Formula, Symmetry, System, Functional, Surface energy γ [J/m²]
KNa2Ag3Cl6, C2/m, (010) face, ML-r2SCAN+rVV10, 0.3
Sc4N3Se, R-3m, (01-15) face, ML-DFT-r2SCAN, 1.3
BaGaAu, P4/nmm, (001) face, ML-DFT-r2SCAN, 0.3
Cu2PSiS4, Pmn21, (010) surface, ML-DFT-r2SCAN, 0.2
Ba2TaMoRu2O12, P-1, (103) face, ML-DFT-r2SCAN, 0.7
Tm4Ni2GaGe4, C2/m, (201) surface, ML-DFT-r2SCAN, 1.3
Zn3CdB6O13, R3m, (01-12) face, ML-DFT-PBEsol, 1.1
NaSr4SiS4, Ccce, (111) face, ML-DFT-r2SCAN, 0.5
Sc6TeO12, R-3, (11-20) face, ML-DFT-r2SCAN, 1.4
SiTe5, P-3m1, (10-10) surface, ML-r2SCAN+rVV10, 0.2
Y4Zn5Cl2, C2/m, (20-1) face, ML-DFT-r2SCAN, 0.9
Nd3Pt8In3, C2/m, (111) surface, ML-DFT-r2SCAN, 1.2
LaMgCo2, Pmma, (001) face, ML-r2SCAN+rVV10, 0.7
SiTe2, I41/acd, (112) surface, ML-DFT-r2SCAN, 0.2
Be28Fe9Rh3, I4/mmm, (001) face, ML-DFT-r2SCAN, 2.2
Na2MgSi, P63/mmc, (10-10) face, ML-DFT-r2SCAN, 0.5